Surrogate-model predictions

a TiSi2 (010) [Fddd]/Mg2V2O7 (001) stack was studied in surrogate r²SCAN+rVV10 (remark: this method failed a lab check: work of separation), where its interface separation energy equals 1.12 J/m2. a Ta2B (001)/NiO (100) stack was studied in surrogate r²SCAN+rVV10 (remark: this method failed a lab check: work of separation), where its interface separation energy equals 2.01 J/m2. a TaN (11-20) [P-6m2]/GaAs (110) stack was studied in surrogate r²SCAN+rVV10 (remark: this method failed a lab check: work of separation), where its interface separation energy equals 1.73 J/m2. Within surrogate r²SCAN+rVV10, a TbAs (100)/Cu2GeTe3 (121) stack is found to have an interface separation energy of 0.64 J/m2. a V3B4 (001)/PbSe (100) stack was studied in surrogate r²SCAN+rVV10 (remark: this method failed a lab check: work of separation), where its interface separation energy equals 2.13 J/m2. a CuInSe2 (110)/NaInSe2 (01-12) stack was studied in surrogate r²SCAN+rVV10, where its interface separation energy equals 0.35 J/m2. P6/mmm SrPd5(0001) on I4/mmm NbPd3(001) was studied in surrogate r²SCAN+rVV10, where its interface separation energy equals 5.12 J/m2. the Ce (001)–tetragonal zirconia-type ZrO2 (101) interface was studied in surrogate r²SCAN+rVV10 (remark: this method failed a lab check: a work of adhesion's change between two substrates), where its work of interfacial separation per unit area equals 1.86 J/m2. a Fe3Al (100)/LiC (011) stack was studied in surrogate r²SCAN+rVV10 (remark: this method failed a lab check: work of separation), where its interface separation energy equals 1.95 J/m2. I41/amd Sn(101) on P42/mnm MnO2(100) was studied in surrogate r²SCAN+rVV10 (remark: this method failed a lab check: work of separation), where its interface separation energy equals 1.24 J/m2. Within surrogate r²SCAN+rVV10, a Ti3Al (10-10)/Zr2InN (0001) stack is found to have an interface separation energy of 3.92 J/m2. Within surrogate r²SCAN+rVV10, a NbAs (001)/Fe4N (100) stack is found to have an interface separation energy of 4.64 J/m2. a Pd3Sn (111)/PrSF (001) stack was studied in surrogate r²SCAN+rVV10 (remark: this method failed a lab check: work of separation), where its interface separation energy equals 1.08 J/m2. Within surrogate r²SCAN+rVV10, P-6m2 TaN(11-20) on P6/mmm YCu5(10-10) is found to have an interface separation energy of 3.8 J/m2. Within surrogate r²SCAN+rVV10, a Pt (111)/Ni3N (11-21) stack is found to have an interface separation energy of 3.84 J/m2. Within surrogate r²SCAN+rVV10, a TaRu (111)/WSi2 (001) stack is found to have an interface separation energy of 4.72 J/m2. Within surrogate r²SCAN+rVV10, a Pt2Si (101)/Ti3Ge (110) stack is found to have an interface separation energy of 3.42 J/m2. a VFeSb (110)/CdSnP2 (110) stack was studied in surrogate r²SCAN+rVV10, where its interface separation energy equals 2.43 J/m2. a WTe2 (001)/Th2N2Te (101) stack was studied in surrogate r²SCAN+rVV10 (remark: this method failed a lab check: work of separation), where its interface separation energy equals 0.56 J/m2. Within surrogate r²SCAN+rVV10, Ni(001) on Sn-ended Zr2SnC(0001) (211 MAX structure) (remark: this method has passed no lab check, and failed one on pairs that react) is found to have a work of interfacial separation per unit area of 3.73 J/m2. Within surrogate r²SCAN+rVV10, a FeAl6 (001)/NdZn (110) stack is found to have an interface separation energy of 2.36 J/m2. an Au (111)/BaPdS2 (010) stack was studied in surrogate r²SCAN+rVV10 (remark: this method failed a lab check: work of separation), where its interface separation energy equals 0.86 J/m2. Fm-3m Al(111) on Fm-3m Rb2SnCl6(100) was studied in surrogate r²SCAN+rVV10 (remark: this method failed a lab check: work of separation), where its interface separation energy equals 0.23 J/m2. Within surrogate r²SCAN+rVV10, an YbPd (110)/Ru (10-11) stack is found to have an interface separation energy of 3.38 J/m2.